About these data: all values are estimated by a machine-learned model of the named method and are neither calculated nor measured. Some random noise has been added.

Applied to the nearest-neighbour configuration of the Ca-on-Ga substitution and the Hf interstitial in In0.5Ga0.5As, with In and Ga in alternate (001) planes (the real alloy is mostly random), estimated HSE06 gives the complex binding energy (sum of the two neutral formation energies minus that of the neutral pair) as about 1.7 eV.
We consider rock-salt MgO with the Sc interstitial sitting right next to Ga substituting for Mg, for which the estimated HSE06 binding energy (cost of moving the two defects far apart, all species neutral) is 3.3 eV.
If estimated r2SCAN is used for W(110) in contact with B-ended W2B(001) (CuAl2 structure) across an interface containing F at 0.44 monolayer coverage (remark: not checked against measurements), the resulting relaxed interfacial work of separation is about 0.5 J/m2.
The estimated r2SCAN number for the best-site segregation energy (interface minus semiconductor interior) of Ga on a host lattice site at the buried interface of amorphous Ba0.8La0.2O1.1-covered Si(001) (remark: an idealized interface; a learned potential made the glass) is 0.01 eV.
In the estimated HSE06 description of Li on the Ge sublattice in the first coordination shell of Ba at a site normally held by Si in SiGe (F-43m), the pair binding strength (energy by which the neutral pair lies below its separate neutral constituents) is about 3.1 eV.
For a system consisting of Ru(0001) deposited over 0.89 ML of C on fluorite-type SrF2(111) (remark: not checked against measurements), the estimated r2SCAN relaxed separation work (lower of the values for leaving the impurity on the film or on the substrate) is 0.0 J/m2.
If you need the relaxed interfacial work of separation for AlF3(01-12) (rhombohedral trifluoride structure) covered first with 4.2e14 atoms/cm² of Cl and then with Al3Sc(111) (remark: not checked against measurements), estimated r2SCAN gives 0.3 J/m².
The estimated HSE06 number for the neutral complex binding energy of a complex of Cu occupying one Si site and substitutional vanadium on the Ge site at nearest-neighbour separation in SiGe, ordered as zinc blende (the real alloy is random) is about 1.6 eV.
The value we adopt for the estimated HSE06 binding energy of the added interstitial of the complex formed when interstitial Mo joins the vacancy-centred Zn3V cluster in Ge (Fd-3m) (remark: all defects neutral) is about 2.15 eV.
The short answer is that the estimated r2SCAN relaxed separation energy per unit area for ZnO(10-10) (wurtzite structure) covered first with Cr at 6.8 atoms per nm² and then with Sn(100) (remark: not checked against measurements) is 1.4 J/m2.
Within estimated r2SCAN, the relaxed adhesion energy (work per area to split the interface, minimized over which surface keeps the impurity) for the Ce(001)/Ta2C(01-12) (anti-CdI2 structure) interface after the addition of 2.7 atoms of H per square nanometre (remark: not checked against measurements) comes to 3.0 J/m².
Evaluating the pairwise binding energy for a complex of the Mn_Si substitutional defect and one Ag atom in an interstitial position at nearest-neighbour separation in SiGe, ordered as zinc blende (the real alloy is random) (remark: all defects neutral) with estimated HSE06 gives about 1.56 eV.
When one Cr atom in place of a host Si atom and Al on the Si sublattice on neighbouring sites in SiGe (F-43m) is treated with estimated HSE06, the neutral-pair binding energy is 0.2 eV.
We consider a single Na interstitial at the boundary between Si(001) and a film of PdSn3 (remark: an idealized interface), for which the estimated r2SCAN interface segregation energy (referenced to the dopant inside the semiconductor, negative if the best interface site attracts it) is about -1.9 eV.
The attachment energy (one extra neutral interstitial joining a neutral cluster, positive if bound) obtained with estimated HSE06 for Ge (Fd-3m) containing F at an interstitial site attached to a vacancy decorated with one Al on adjacent substitutional sites is 2.0 eV.
Modelling the 1NN complex of the Hf_i defect with P occupying one Sn site in SnO with estimated HSE06, one finds that the neutral-state binding energy is 2.15 eV.
